Learned estimates of DFT results (not first-principles results)

According to ML-r²SCAN+U, triclinic KTi10MnGeO19 (#1) has a bulk modulus under hydrostatic loading of 127 GPa.
According to ML-r²SCAN+rVV10, rhombohedral Tl2IrTeO6 (#146) has an estimated direct gap E_g^dir of 0.4 eV.